# ML estimates for known or invented materials

## non-crystalline (P2O5)0.802(CaO)0.198
ML-r2SCAN+rVV10 results
remark: a learned potential made the glass
modulus of elasticity: 52 GPa

## amorphous Ge65Sr35 oxide
ML-r2SCAN+rVV10 results
remark: a learned potential made the glass
modulus of elasticity: 59 GPa

## amorphous Ge60Al40 at 2.450 g/cm³
ML-r2SCAN+rVV10 results
remark: a learned potential made the glass
modulus of elasticity: 105 GPa

## non-crystalline Ge26Te42S32
ML-r2SCAN+rVV10 results
remark: a learned potential made the glass
modulus of elasticity: 19 GPa

## non-crystalline (WO3)0.82(GeO2)0.18
ML-r2SCAN+rVV10 results
remark: a learned potential made the glass
modulus of elasticity: 39 GPa

## non-crystalline Sc8B9P83
ML-r2SCAN meta-GGA results
remark: a learned potential made the glass; the modulus is about 15% above a fully relaxed glass's
modulus of elasticity: 58 GPa

## amorphous B80Ti20 oxynitride with 7% N
ML-r2SCAN+rVV10 results
remark: a learned potential made the glass
modulus of elasticity: 51 GPa

## non-crystalline (ZrO2)0.547(SiO2)0.4(La2O3)0.053
ML-r2SCAN+rVV10 results
remark: a learned potential made the glass
modulus of elasticity: 98 GPa

## a-Co63Si10B27
ML-r2SCAN meta-GGA results
remark: a learned potential made the glass; the modulus is about 15% above a fully relaxed glass's
modulus of elasticity: 205 GPa

## non-crystalline Bi0.78Si0.22O0.644N0.644
ML-r2SCAN+rVV10 results
remark: a learned potential made the glass
modulus of elasticity: 61 GPa

## non-crystalline (Ta2O5)0.709(ZrO2)0.291
ML-r2SCAN+rVV10 results
remark: a learned potential made the glass
modulus of elasticity: 97 GPa

## amorphous Ta55Hf30Nb15 oxide
ML-r2SCAN+rVV10 results
remark: a learned potential made the glass
modulus of elasticity: 99 GPa

## amorphous Zn54Sn19Si17Ni10 oxide
ML-r2SCAN+rVV10 results
remark: a learned potential made the glass
modulus of elasticity: 98 GPa

## non-crystalline (P2O5)0.93(B2O3)0.07
ML-r2SCAN+rVV10 results
remark: a learned potential made the glass
modulus of elasticity: 54 GPa

## non-crystalline W0.66Si0.26Zr0.08O1.501N0.773
ML-r2SCAN+rVV10 results
remark: a learned potential made the glass
modulus of elasticity: 92 GPa

## a-Sr46Sn40As14
ML-r2SCAN+rVV10 results
remark: a learned potential made the glass
modulus of elasticity: 36 GPa

## non-crystalline (In2O3)0.383(SnO2)0.496(Ga2O3)0.12
ML-r2SCAN+rVV10 results
remark: a learned potential made the glass
modulus of elasticity: 116 GPa

## non-crystalline In29As10Se61
ML-r2SCAN+rVV10 results
remark: a learned potential made the glass
modulus of elasticity: 28 GPa

## Al$_{2}$O$_{3}$–TiO$_{2}$–Ta$_{2}$O$_{5}$ glass (27.1 mol% Al$_{2}$O$_{3}$, 49.6 mol% TiO$_{2}$, 23.3 mol% Ta$_{2}$O$_{5}$)
ML-r2SCAN+rVV10 results
remark: a learned potential made the glass
modulus of elasticity: 116 GPa

## amorphous La73Zr27 oxide
ML-r2SCAN+rVV10 results
remark: a learned potential made the glass
modulus of elasticity: 90 GPa

## non-crystalline Fe6C94 (3.399 g/cm3)
ML-r2SCAN+rVV10 results
remark: a learned potential made the glass
modulus of elasticity: 718 GPa

## non-crystalline Mg0.54Si0.46O0.824N0.424
ML-r2SCAN+rVV10 results
remark: a learned potential made the glass
modulus of elasticity: 137 GPa

## non-crystalline (Nb2O5)0.613(ZrO2)0.323(SiO2)0.065
ML-r2SCAN+rVV10 results
remark: a learned potential made the glass
modulus of elasticity: 76 GPa

## non-crystalline (La2O3)0.57(Al2O3)0.43
ML-r2SCAN+rVV10 results
remark: a learned potential made the glass
modulus of elasticity: 89 GPa